Estimates from a network trained on simulations for known or invented materials:

Calculations on the (001) surface of Sc2Pt3Bi (#123) with ML-DFT-r2SCAN yield a surface energy σ of 0.24 J/m2.
Calculations on an Al atom occupying a Si lattice site in Ag2SiSe3 (#14) (in the growth that favours it most) with ML-r²SCAN with HSE06 band edges (remark: further charges may be stable) yield a formation energy ΔE_f with the Fermi level at the center of the bandgap of 0.09 eV.
With ML-r²SCAN+rVV10, we obtain for a Tl(0001)/Mo-terminated A15-type Mo3Si(110) stack (remark: this method failed a lab check) an interface separation energy of 2.15 J/m2.
With ML-r²SCAN with HSE06's shift, we obtain for TeO2-Sc2O3-Al2O3 glass (20.1 mol% Sc2O3 and 9.7 mol% Al2O3, balance TeO2) (remark: a learned potential made the glass; this method failed a lab check) an estimated optical band gap E_g from the Tauc plot of 3.87 eV.
Calculations on FeP2O6 (C2/c) with ML-DFT-HSE06 yield an ion-clamped dielectric constant of 2.65.
With ML-DFT-r2SCAN, we obtain for the (100) surface of Cs3Nb2SbO6F6 (P2/c) an ionization potential (IP) of 3.99 eV.
With ML-DFT-r2SCAN, we obtain for a dilute In impurity in V (#229) a heat of solution ΔH_sol from the pure element of 0.21 eV.
Calculations on a Bi(0001)/SiO2(001) (α-cristobalite type) stack with ML-r²SCAN+rVV10 with HSE06 band edges yield a Schottky barrier to the conduction band of 3.04 eV.
With ML-DFT-r2SCAN, we obtain for La3Nd2Si4 (#12) a G-modulus of 36.1 GPa.
Calculations on a neutral Ba-site vacancy in BaAs (#63) (Ba-rich) with ML-DFT-r2SCAN yield an E_form of 3.71 eV.
With ML-DFT-r2SCAN, we obtain for CsKTiF6 (#57) (remark: without LO-TO splitting) a highest-frequency Γ mode without LO–TO splitting of 640 cm⁻¹.
With ML-r²SCAN+rVV10, we obtain for Se47As37Si16 glass (remark: a learned potential made the glass) a dens. of 3.91 g/cc.